# Output of a DFT surrogate for possibly hypothetical materials (not calculations)

[ML-DD-RSH-CAM with spin-orbit coupling] AgZnGaTe3 in I-42d: estimated band gap = 1.4 eV